Cu2SnTe3(010) deposited on Nd2O3(0001) by ML-r2SCAN+rVV10 → shortest distance across the interface 2.01 Å
Co2Si(001) deposited on Te2O5(100) by ML-r2SCAN+rVV10 → shortest distance across the interface 1.62 Å
R-3m Bi(01-12) on Fm-3m TiN(100) by ML-r2SCAN+rVV10 → shortest distance across the interface 3.09 Å
P4/nmm SnO(001) on R-3m CuAlO2(01-12) by ML-r2SCAN+rVV10 → shortest distance across the interface 2.96 Å
Pnma CaTiO3(100) on C2/c Y2SiO5(11-1) by ML-r2SCAN+rVV10 → shortest distance across the interface 2.08 Å
YF3(010) deposited on YB2(10-11) by ML-r2SCAN+rVV10 → shortest distance across the interface 2.05 Å
Cr2AlC(0001) deposited on rhombohedral LaAlO3(0001), coincidence cell 3 by ML-r2SCAN+rVV10 → shortest distance across the interface 1.95 Å
CrO2(100) deposited on AlP(110) by ML-r2SCAN+rVV10 → shortest distance across the interface 1.68 Å
Pm-3m SrMg(110) on C2/m AlNbO4(001), fit 2 by ML-r2SCAN+rVV10 → shortest distance across the interface 2.09 Å
Fm-3m BaO(100) on P-3m1 Pr2O3(0001) by ML-r2SCAN+rVV10 → shortest distance across the interface 2.56 Å
ScAuSn(110) deposited on VS4(11-1) by ML-r2SCAN+rVV10 → shortest distance across the interface 2.42 Å
ZnCl2(100) deposited on LiF(100) by ML-r2SCAN+rVV10 → shortest distance across the interface 2.13 Å
PbS(111) deposited on Ba3As14(001) by ML-r2SCAN+rVV10 → shortest distance across the interface 3.13 Å
PrH2(110) deposited on SrAg2(011) (Imma) by ML-r2SCAN+rVV10 → shortest distance across the interface 2.17 Å
Li2O(111) deposited on SiO2(110) (I-42d), coincidence cell 2 by ML-r2SCAN+rVV10 → shortest distance across the interface 1.61 Å
SrMg2Sb2(0001) deposited on Bi2Te3(0001) by ML-r2SCAN+rVV10 → shortest distance across the interface 3.03 Å